Estimates for ideal, clean interfaces

B13C2(0001) [R-3m]/barium titanate (100) [Amm2] | ML-r2SCAN+rVV10 (remark: this method failed a lab check: work of separation) | work of separation 2.59 J/m²
Co2Al9(101) [P21/c]/zinc germanium nitride (100) [Pna21] | ML-r2SCAN+rVV10 (remark: this method failed a lab check: work of separation) | work of separation 2.71 J/m²
palladium diantimonide (110) [Pa-3]/ruthenium(0001) [P63/mmc] | ML-r2SCAN+rVV10 | work of separation 2.86 J/m²
iron(II,III) oxide (100) [Fd-3m]/bismuth oxyiodide (001) [P4/nmm] | ML-r2SCAN+rVV10 (remark: this method failed a lab check: work of separation) | work of separation 0.51 J/m²
Fe3Al2Si4(001) [Cmcm]/tantalum diboride (0001) [P6/mmm] | ML-r2SCAN+rVV10 | work of separation 4.54 J/m²
calcium(111) [Fm-3m]/V3Sn(100) [Pm-3n] | ML-r2SCAN+rVV10 | work of separation 2.1 J/m²
LaPd3(111) [Pm-3m]/silicon nitride (10-10) [P63/m] | ML-r2SCAN+rVV10 (remark: this method failed a lab check: work of separation) | work of separation 2.38 J/m²
cobalt disilicide (111) [Fm-3m]/thorium monotelluride (110) [Pm-3m] | ML-r2SCAN+rVV10 | work of separation 2.19 J/m²
tantalum diboride (0001) [P6/mmm]/LiTl(111) [Pm-3m] | ML-r2SCAN+rVV10 | work of separation 2.62 J/m²
barium hexafluorogermanate (10-10) [R-3m]/strontium oxide (100) [Fm-3m] | ML-r2SCAN+rVV10 | work of separation 0.41 J/m²
Fd-3m ZrW2(110) on R-3c LaCuO3(10-14) | ML-r2SCAN+rVV10 | work of separation 5.58 J/m²
PdHg(110) [P4/mmm]/yttrium monosilicide (111) [Cmcm] | ML-r2SCAN+rVV10 | work of separation 2.11 J/m²
tin(100) [I41/amd]/Ag3Sn(021) [Pmmn] | ML-r2SCAN+rVV10 | work of separation 1.21 J/m²
diiron boride (101) [I4/mcm]/Ti3O(10-10) [P-31c] | ML-r2SCAN+rVV10 | work of separation 4.3 J/m²
lead(111)–scheelite-type calcium tungstate (001) interface | ML-r2SCAN+rVV10 (remark: this method failed a lab check: a work of adhesion's change between two substrates) | work of separation 0.31 J/m²
NbIr3(100) [Pm-3m]/LaNi2(100) [Fd-3m] | ML-r2SCAN+rVV10 | work of separation 4.13 J/m²